| formula | theory | remark | energy of formation [eV atom⁻¹] |
|---|---|---|---|
| glassy As33S67 | ML-r2SCAN+rVV10 | a learned potential made the glass | -0.03 |